Estimates for ideal, clean interfaces

film of LaPd3(110) on YIr2(110) | estimated r²SCAN+rVV10 | work of separation: 3.7 J/m²
Ce(001) on N-ended Ta2N(−12−11) (ε-Fe2N structure) | estimated r²SCAN+rVV10 (remark: this method has passed no lab check, and failed one on pairs that react) | work of separation: 3 J/m²
film of WTe2(001) on LaPb3(111) | estimated r²SCAN+rVV10 | work of separation: 0.6 J/m²
film of Co2Si(101) on Ba2Bi2O5(10-1) | estimated r²SCAN+rVV10 (remark: this method failed a lab check: work of separation) | work of separation: 1.4 J/m²
film of Ti2AlC(0001) on MgGeAs2(100) | estimated r²SCAN+rVV10 (remark: this method failed a lab check: work of separation) | work of separation: 3.5 J/m²
film of Pd(100) on Nb3Ge(100) | estimated r²SCAN+rVV10 | work of separation: 5.2 J/m²
film of ZnIn2Te4(001) on YNiSb(100) | estimated r²SCAN+rVV10 | work of separation: 1.8 J/m²
Pm-3m HoRh(110) on P63/mmc WS2(0001) | estimated r²SCAN+rVV10 (remark: this method failed a lab check: work of separation) | work of separation: 1.2 J/m²
film of hexagonal Co(10-10) on ferroelectric orthorhombic HfO2(100) | estimated r²SCAN+rVV10 (remark: this method failed a lab check: work of separation) | work of separation: 1.6 J/m²
P-3m1 Zr5Te6(11-20) on P21/m TaSe3(001) | estimated r²SCAN+rVV10 | work of separation: 1.1 J/m²
film of Cu3Au(111) on rhombohedral Al2O3(01-12) | estimated r²SCAN+rVV10 (remark: this method failed a lab check: work of separation) | work of separation: 1.3 J/m²
film of Ru(10-11) on W2C(010) | estimated r²SCAN+rVV10 | work of separation: 5.5 J/m²
film of Pt5Se4(001) on Ge(110) | estimated r²SCAN+rVV10 (remark: this method failed a lab check: work of separation) | work of separation: 1.2 J/m²
film of Nb3B2(100) on ZnCl2(010) | estimated r²SCAN+rVV10 (remark: this method failed a lab check: work of separation) | work of separation: 1.9 J/m²
film of Ti5Se4(110) on TiS2(0001) | estimated r²SCAN+rVV10 (remark: this method failed a lab check: work of separation) | work of separation: 0.9 J/m²
I4/m Hf5Te4(100) on Pm-3m Na3OCl(110) | estimated r²SCAN+rVV10 (remark: this method failed a lab check: work of separation) | work of separation: 0.2 J/m²
film of β-W(100) on CoAl2O4(100) | estimated r²SCAN+rVV10 (remark: this method failed a lab check: work of separation) | work of separation: 2.8 J/m²
film of PtSn(10-10) on TiAl(110) | estimated r²SCAN+rVV10 | work of separation: 2.5 J/m²
film of hexagonal NbN(10-10) on Pd3Sn(111) | estimated r²SCAN+rVV10 | work of separation: 1.6 J/m²
P6/mmm YB2(10-11) on Fd-3m LuIr2(110) | estimated r²SCAN+rVV10 | work of separation: 3.5 J/m²
film of Ta2Se(001) on CuRhO2(01-12) | estimated r²SCAN+rVV10 (remark: this method failed a lab check: work of separation) | work of separation: 0.8 J/m²
film of tetragonal ZrO2(100) on hexagonal GaN(10-10) | estimated r²SCAN+rVV10 | work of separation: 2.1 J/m²
film of HgPo(100) on Na2PtO2(010) | estimated r²SCAN+rVV10 (remark: this method failed a lab check: work of separation) | work of separation: 0.9 J/m²
P4/nmm SnO(001) on C2/c SrAl4O7(110) | estimated r²SCAN+rVV10 | work of separation: 0.6 J/m²